At the ML-r2SCAN+rVV10 level, a film of Cu₃Au(111) on Pd-terminated PdCoO₂(0001) (delafossite structure) (remark: this method failed a lab check) shows an ideal work of separation of 3.90 J m-2. According to ML-r2SCAN+rVV10, a-Sn₀.₃₅In₀.₂₉Zn₀.₂₇Ge₀.₀₉O₁.₅₉ (remark: a learned potential made the glass) has a ΔE_form of -1.73 eV atom⁻¹. According to ML-r2SCAN+rVV10, monolayer SnSe on Pt(111) has an unrelaxed separation energy per unit area of 1.91 J m-2. According to ML-HSE06 with spin–orbit coupling, In0.6875Al0.3125As/GaAs0.125Sb0.875 on Zn0.25Cd0.75Se(001) (remark: this method failed a lab check) has a conduction band offset ΔEc (positive if lower in In₀.₆₈₇₅Al₀.₃₁₂₅As) of 0.45 eV. At the ML-r2SCAN+rVV10 with HSE06 band edges level, the trigonal TiTe₂(0001)/hexagonal AlN(101̄0) contact (remark: this method failed a lab check) shows a φBn of 3.83 eV. At the ML-r2SCAN+rVV10 level, Sb₂O₂(TeO₃) (C2, no. 5) (remark: without LO-TO splitting) shows a maximum zone-center phonon frequency (no LO-TO splitting) of 795 cm-1. At the ML-r2SCAN+rVV10 level, a-Sn₀.₂₉Se₀.₂₈Te₀.₂₃Ge₀.₂ (remark: a learned potential made the glass) shows a Young's modulus E of 26.3 GPa. According to ML-DFT (r2SCAN), a-Se₀.₅₁W₀.₂₇Te₀.₂₂ (remark: a learned potential made the glass) has a total dielectric constant (electronic + ionic) of 14.6. At the ML-r2SCAN with HSE06 band edges level, a Ta antisite on the K site in KTaF₆ (R3̄, no. 148) (growth conditions giving the lowest defect formation energy) (remark: further charges may be stable) shows a defect formation energy at mid-gap of -1.55 eV. At the ML-hybrid DFT (HSE06) level, Sm on Zn's site in CdZn4Te4Se (Imm2) (remark: further charges may be stable; 4f levels left out) shows an ε(0/+) − Ev of 1.95 eV. At the ML-r2SCAN+rVV10 level, a film of NiAl(110) on Al₂SiO₅(101) (andalusite structure) (remark: this method failed a lab check) shows an ideal work of separation of 0.75 J m-2. At the ML-DFT (r2SCAN) level, a neutral Mn vacancy in Hf₆MnV₃In₈ (P2₁3, no. 198) (under manganese-rich conditions) shows an E_f of 0.91 eV. At the ML-DFT (r2SCAN) level, Sc₃RuIn₂ (P4/mmm, no. 123) shows a bulk modulus K of 90 GPa. According to ML-DFT (r2SCAN), MgGeN₂ (I4̄2d, no. 122) (temperature: 300) has a mean κ_lat at room temperature with no phonon–isotope scattering (r2SCAN phonon BTE) of 78 W/(m K). According to ML-r2SCAN+rVV10, a BaGa₄PtRh₁₄(010) slab (Fmm2, no. 42) has a WF of 3.00 eV. According to ML-r2SCAN+rVV10, Tl₅S₂Br (I4/mcm, no. 140) has a bulk modulus K of 25.6 GPa. According to ML-r2SCAN and r2SCAN+rVV10, Pb₂Cu₂ThSe₅ (C2/m, no. 12) has a static dielectric constant ε0 of 40.8. According to ML-DFT (r2SCAN), a LaCaB₅O₁₀(001) slab (P2₁/c, no. 14) (from the bulk band edges) has an ionization potential (IP) of 7.11 eV. According to ML-r2SCAN+rVV10, a film of Pb(111) on TaB(111) (CrB structure) (remark: this method failed a lab check) has an ideal work of separation of 1.82 J m-2. According to ML-r2SCAN+U, Sr2LaUO6 (P21/c) has a modulus of rigidity (G) of 48.6 GPa. At the ML-r2SCAN+U+rVV10 on a learned potential's paths level, Cs diffusion via vacancies in CsTlCrCl₆ (P2₁, no. 4) (ion charge: 2, path: the easiest) shows a migration energy of 0.73 eV. According to ML-r2SCAN+rVV10, Bi(0001) on K-ended KMgF3(001) (cubic perovskite structure) (remark: this method failed a lab check) has an ideal work of separation of 0.19 J m-2. According to ML-DFT (r2SCAN), a dilute Ta solute in Ir (Fm-3m) has a ΔH_sol (elemental solute reference) of -2.35 eV. At the ML-r2SCAN+rVV10 level, Ba₂Pb(OH)₆ (R3̄, no. 148) shows a hole eff. mass of 2.68 m₀.